Machine-learning estimates, not calculations

At the surrogate HSE06 level, F on O's site next to interstitial Cr in monoclinic HfO2 shows an energy lowering upon pairing, F_O(+1) + Cr_i(-1) → F_O–Cr_i(0) of 0.53 eV.